Approximate values from a learned model for materials that may not exist (not first-principles results)

formula & functional & density [g/cm³] \\
\hline
amorphous (SiO$_{2}$)$_{0.726}$(Al$_{2}$O$_{3}$)$_{0.191}$(La$_{2}$O$_{3}$)$_{0.051}$(Ta$_{2}$O$_{5}$)$_{0.032}$ & an ML model of a learned potential & 2.95 \\
amorphous Si$_{13}$Sb$_{22}$S$_{65}$ (at.%) & an ML model of a learned potential & 2.97 \\
amorphous Ge$_{23}$Sb$_{37}$Se$_{26}$S$_{14}$ (at.%) & an ML model of a learned potential & 4.95 \\
amorphous Se58La27Y12Sr3 oxide & an ML model of a learned potential & 4.49 \\
amorphous (SiO$_{2}$)$_{0.59}$(Ta$_{2}$O$_{5}$)$_{0.205}$(MgO)$_{0.205}$ & an ML model of a learned potential & 4.24 \\
amorphous (Al$_{2}$O$_{3}$)$_{0.639}$(SiO$_{2}$)$_{0.361}$ & an ML model of a learned potential & 2.77 \\
amorphous Si$_{0.95}$Al$_{0.05}$O$_{1.613}$N$_{0.241}$ & an ML model of a learned potential & 2.35 \\
amorphous La$_{0.52}$Ta$_{0.48}$O$_{0.99}$N$_{0.66}$ & an ML model of a learned potential & 6.09 \\
amorphous Sb79Mg13La8 oxide & an ML model of a learned potential & 4.53 \\
amorphous Sc77La23 oxide & an ML model of a learned potential & 4.51 \\
amorphous (SrO)$_{0.75}$(SiO$_{2}$)$_{0.25}$ & an ML model of a learned potential & 4.08 \\
amorphous (SrO)$_{0.571}$(Al$_{2}$O$_{3}$)$_{0.243}$(Sc$_{2}$O$_{3}$)$_{0.186}$ & an ML model of a learned potential & 3.79 \\
amorphous (TiO$_{2}$)$_{0.71}$(SrO)$_{0.18}$(SiO$_{2}$)$_{0.11}$ & an ML model of a learned potential & 4.18 \\
amorphous (Al$_{2}$O$_{3}$)$_{0.743}$(SiO$_{2}$)$_{0.23}$(Y$_{2}$O$_{3}$)$_{0.027}$ & an ML model of a learned potential & 2.93 \\
amorphous Al42Sr36Si22 oxide & an ML model of a learned potential & 3.39 \\
amorphous Mg$_{0.62}$Si$_{0.38}$O$_{0.704}$N$_{0.45}$ & an ML model of a learned potential & 2.86 \\